Estimated by a model fitted to DFT

Formula	Space group	System	Functional	Remark	Result
molybdenite (MoS2)	P63/mmc, #194	Ti–Ti complex (Ti_Mo–Ti_Mo)	ML-HSE06	shallow levels aren't counted	transition level above valence band (-2/-3) 1.26 eV
GaN	-	Co–Sn complex (Co_i–Sn_Ga)	ML-HSE06	-	binding energy (positive if they attract) (Sn_Ga(+1) + Co_i(+2) → Sn_Ga–Co_i(+3)) -1.19 eV
beta-N4Si3	P63/m, #176	As–Ag complex (As_Si–Ag_Si)	estimated HSE06	-	binding energy (positive if they attract) (Ag_Si(-3) + As_Si(-1) → Ag_Si–As_Si(-4)) -0.92 eV
tetragonal O3SrTi	I4/mcm, #140	Mg–Ga complex (Mg_Ti–Ga_Ti)	surrogate HSE06	-	binding energy (positive if they attract) (Ga_Ti(-1) + Mg_Ti(-2) → Ga_Ti–Mg_Ti(-3)) -0.16 eV
monoclinic HfO2	P21/c	N on O's site next to Re on Hf's site	estimated HSE06	shallow levels aren't counted	transition level below conduction band (0/-1) 1.47 eV
cubic O3Y2	-	Co–Zn complex (Co_i–Zn_Y)	ML-predicted HSE06	-	binding energy (positive if they attract) (Zn_Y(-1) + Co_i(+2) → Zn_Y–Co_i(+1)) 1.45 eV
GaP	-	Ga–vacancy complex (Ga_i–V_P)	estimated HSE06	-	binding energy (positive if they attract) (between neutral defects) 3.93 eV
4H-SiC	P63mc	Be on C's site next to P on C's site	ML-predicted HSE06	-	binding energy (positive if they attract) (Be_C(-2) + P_C(+1) → Be_C–P_C(-1)) 0.94 eV
bixbyite In2O3	Ia-3, #206	N–Mn complex (N_O–Mn_In)	surrogate HSE06	-	binding energy (positive if they attract) (Fermi level at the conduction band's bottom) 0.15 eV
GaSb	-	vacancy–P complex (V_Sb–P_Sb)	ML-predicted HSE06	-	binding energy (positive if they attract) (P_Sb(0) + v_Sb(-1) → P_Sb–v_Sb(-1)) 0.24 eV
low quartz (O2Si)	-	Si–Ge complex (Si_O–Ge_Si)	ML-HSE06	shallow levels aren't counted	transition level above valence band (+2/+1) 2.77 eV
monoclinic O2Zr	P21/c, #14	Co–Nb complex (Co_i–Nb_Zr)	ML-HSE06	-	binding energy (positive if they attract) (Nb_Zr(0) + Co_i(0) → Nb_Zr–Co_i(0)) 0.4 eV